CrGa2WO8 (space group Cmmm) / ML-r²SCAN+U shifted to the HSE06 gap / birefringence at long wavelengths: 0.39
C9H13NO6S (space group #4) / ML-r²SCAN+rVV10 shifted to the HSE06 gap / birefringence at long wavelengths: 0.107
Li8Sb2Se (space group Immm) / ML-r²SCAN shifted to the HSE06 gap / birefringence at long wavelengths: 0.080
C7H19IrN12 (space group #2) / ML-r²SCAN+rVV10 shifted to the HSE06 gap / birefringence at long wavelengths: 0.248
TlSe2Au (space group #12) / ML-r²SCAN+rVV10 shifted to the HSE06 gap / birefringence at long wavelengths: 0.62
Fr2NaCoF6 (space group #71) / ML-r²SCAN+U shifted to the HSE06 gap / birefringence at long wavelengths: 0.0140
BaSr2Cr2O8 (space group #5) / ML-r²SCAN+U shifted to the HSE06 gap / birefringence at long wavelengths: 0.064
KUO3I (space group P21/m) / ML-r²SCAN+rVV10 shifted to the HSE06 gap / birefringence at long wavelengths: 0.194
BaCaNI (space group R-3m) / ML-r²SCAN+rVV10 shifted to the HSE06 gap / birefringence at long wavelengths: 0.030
Ba2SnS4 (space group #62) / ML-r²SCAN+rVV10 shifted to the HSE06 gap / birefringence at long wavelengths: 0.069
KNa2AsSe4 (space group P-421c) / ML-r²SCAN+rVV10 shifted to the HSE06 gap / birefringence at long wavelengths: 0.039
Cs3RbBr4 (space group #65) / ML-r²SCAN+rVV10 shifted to the HSE06 gap / birefringence at long wavelengths: 0.0010
Ba3CeTh2N6 (space group #12) / ML-r²SCAN shifted to the HSE06 gap / birefringence at long wavelengths: 0.082
Cs4LiTl2PoCl12 (space group #123) / ML-r²SCAN+rVV10 shifted to the HSE06 gap / birefringence at long wavelengths: 0.143
K2MnVOF5 (space group #107) / ML-r²SCAN+U shifted to the HSE06 gap / birefringence at long wavelengths: 0.224
sodium tetrathiovanadate (space group #31) / ML-r²SCAN shifted to the HSE06 gap / birefringence at long wavelengths: 0.0215
Zn4ZrTiO8 (space group #12) / ML-r²SCAN shifted to the HSE06 gap / birefringence at long wavelengths: 0.090
potassium aluminum sulfate (space group #12) / ML-r²SCAN shifted to the HSE06 gap / birefringence at long wavelengths: 0.0159
CaGe7P12 (space group #148) / ML-r²SCAN shifted to the HSE06 gap / birefringence at long wavelengths: 0.153
Rb3Fe2CoCuCl11 (space group #2) / ML-r²SCAN+U+rVV10 shifted to the HSE06 gap / birefringence at long wavelengths: 0.198
Na2RuGeF7 (space group Imma) / ML-r²SCAN shifted to the HSE06 gap / birefringence at long wavelengths: 0.039
Ti2VCu3Ge2BiO15 (space group #2) / ML-r²SCAN shifted to the HSE06 gap / birefringence at long wavelengths: 0.135
Ba6Lu2Sc4O15 (space group #123) / ML-r²SCAN shifted to the HSE06 gap / birefringence at long wavelengths: 0.0149
Y3Ag2Bi8Se2O12F7 (space group #143) / ML-r²SCAN shifted to the HSE06 gap / birefringence at long wavelengths: 0.064